Estimated by a model fitted to DFT

When a Ca–Co defect pair (Ca_Zr–Coᵢ) in m-zirconia is calculated with surrogate HSE, the binding energy Eb for neutral pair from neutral constituents (positive if bound) is 5.4 eV.
We ran ML-predicted HSE on a F–C defect pair (F_N–Cᵢ) in h-boron nitride (P6₃/mmc, #194) and found that its binding energy Eb for neutral pair from neutral constituents (positive if bound) is 4.8 eV.
When an As–Y defect pair (As_Al–Y_Al) in alpha-alumina is calculated with ML-estimated HSE, the binding energy Eb for Fermi energy at the valence band edge (positive if bound) is -0.16 eV.
We ran surrogate HSE on Na on Sn's site next to Sc on Sn's site in α-SnO (P4/nmm) and found that its binding energy Eb for Fermi energy at the valence band edge (positive if bound) is 0.31 eV.
When a Zn–vacancy defect pair (Zn_In–Vac_O) in bixbyite indium oxide (Ia3̄, #206) is calculated with ML-estimated HSE, the binding energy Eb for Zn_In× + Vac_O•• -> (Zn_In–Vac_O)•• (positive if bound) is 0.85 eV.
We ran surrogate HSE on a B–In defect pair (B_C–In_C) in cubic diamond (carbon) and found that its binding energy Eb for B_C′ + In_C′ -> (B_C–In_C)′′ (positive if bound) is -2.6 eV.
When a vacancy–Na defect pair (Vac_Si–Naᵢ) in low quartz (silica) is calculated with ML-estimated HSE, the binding energy Eb for Vac_Si′ + Naᵢ• -> (Vac_Si–Naᵢ)× (positive if bound) is 2.47 eV.
We ran ML-estimated HSE on a B–Ge defect pair (B_Ga–Ge_Ga) in beta-gallium oxide (C2/m, #12) and found that its binding energy Eb for Fermi energy at mid-gap (positive if bound) is 0.08 eV.
When a C–Cu defect pair (Cᵢ–Cuᵢ) in zircon-type hafnium silicate is calculated with surrogate HSE, the binding energy Eb for Cᵢ•••• + Cuᵢ•• -> (Cᵢ–Cuᵢ)•••••• (positive if bound) is -2.22 eV.
When a Na–Li defect pair (Na_Hf–Liᵢ) in monoclinic HZO (HfZrO₄) (Pc, #7) (ordered alloy structure) is calculated with ML-estimated HSE, the binding energy Eb for Na_Hf• + Liᵢ• -> (Na_Hf–Liᵢ)•• (positive if bound) is 0.33 eV.
We ran surrogate HSE on a K–Sc defect pair (K_Hf–Sc_Hf) in baddeleyite-type hafnium oxide and found that its binding energy Eb for neutral pair from neutral constituents (positive if bound) is 1.31 eV.
When a lanthanum divacancy (Vac_La–Vac_La) in rhombohedral lanthanum aluminate is calculated with estimated HSE, the binding energy Eb for Vac_La′′′ + Vac_La′′ -> (Vac_La–Vac_La)′′′′′ (positive if bound) is -0.51 eV.